Estimates, from a fitted model

# ML-estimated Debye temperature [kelvin]; ML-estimated Young's modulus [gigapascals]
Al9SrPd2: 392 121
As2CuSn2: 229 75
RuCrSi: 503 285
Tb2Ga9C3: 334 130
CdAgPS4: 228 44.7
ScBr3: 165 25.9
Ag12Bi4S13: 135 23.9
cubic Pb0.8Sn0.05Se0.95Te0.2 [Fm-3m, cubic]: 161 52
Zn3Na2Sb3: 196 33.9
RbSb2Se2: 153 25.1
Zr3NiSb6.58P0.42: 290 131
BiHoSe: 191 82
Sc2Si9B36Mg: 962 271
RbHoP: 184 40.7
Al13Cr4La3: 416 145
Ca2Cr3As2O2: 343 130
HoAs4Pt6: 209 113
BiCs: 98.6 16.6
Ti3Ta2C5: 714 517
Mo2TbO3F9: 258 43.9
CoHg3I3Cl2: 109 20.8
Mo5Si1.84B1.16: 525 368
YbSn2: 205 76
SnBi: 144 51
Ru0.09Rh0.91: 461 371
hexagonal MnMg2 [P63/mmc, hexagonal]: 389 78
IrNb3Gd: 252 134
Er0.4Ti2.6Ga: 372 138
Ca2Ge4Pt4.7Tl0.3: 206 77
Sr2CuS0.1Mo0.9O6: 374 134
Ti2Ni2InSb: 381 160
Ba2Ag5O6: 216 63